ML estimates (not first-principles results).

Ba (110) bonded to Ca-terminated CaZrO3 (010)
functional: ML-r²SCAN+rVV10 with HSE06 band edges
electron Schottky barrier: 0.79 eV